## Ba3Be2O5 (space group P21/c), (110) surface
ML-r2SCAN results
ionization potential (IP): 3.61 eV

## orthorhombic Rb2Ag2ZrS4 (space group C222), (010) facet
ML-r2SCAN+rVV10 results
ionization potential (IP): 2.88 eV